compound & method & remark & result \\
\hline
interface of GaP0.25As0.75 with Ga0.6875Al0.3125As grown on InAs(110) & ML-HSE06 + SOC & this method failed a lab check & VBO (GaAs0.75P0.25 − Al0.3125Ga0.6875As) 0.12 eV \\
interface of In0.5625Ga0.4375As0.875P0.125 with Ga0.8125In0.1875As grown on In0.375Al0.625As(001) & ML-HSE06 + SOC & this method failed a lab check & VBO (In0.5625Ga0.4375As0.875P0.125 − In0.1875Ga0.8125As) -0.07 eV \\